## CaTaF7 [P21/m], (010) surface, from the bulk band edges
ML-r2SCAN results
ionization potential (IP): 10.16 eV

## 54TiO2·46SiO2 glass
ML-r2SCAN results
remark: a learned potential made the glass
predicted E_gap (incl. tail states): 3.11 eV

## Ge26As13Te37Se24 glass
an ML model of a learned potential results
density (d): 4.84 g/cc

## monoclinic Al3KRb2F12 [P21/m]
ML-r2SCAN results
remark: without LO-TO splitting
maximum zone-center phonon frequency (no LO-TO splitting): 732 cm^-1

## amorphous Al2O3 with a Ni3Re metal gate
ML-r2SCAN results
remark: a learned potential made the glass
unrelaxed W_sep: 1.48 J m-2

## interface of Ga0.8125In0.1875N with Al0.875In0.125N on GaN(0001)
ML-HSE06 + spin-orbit coupling results
remark: this method failed a lab check
conduction band offset Ec(second layer) − Ec(first layer): 1.18 eV

## Si30S70 glass
ML-r2SCAN+rVV10 results
remark: a learned potential made the glass
formation energy E_f: -0.58 eV atom⁻¹

## monoclinic KS2AtO8 [C2/m]
ML-r2SCAN results
static εr: 9.0

## tetragonal Rb2TeBr4 [I4/mmm]
ML-r2SCAN+rVV10 results
electron band mass: 0.65 mₑ

## monoclinic MoThO5 [C2/c]
ML-HSE06 results
predicted band gap: 4.14 eV

## Pd2RhIn [Fm-3m]
ML-r2SCAN results
ρ(300 K): 17.0 uOhm cm

## orthorhombic Bi2BaF8 [Immm]
ML-r2SCAN+U results
electron band mass: 1.18 mₑ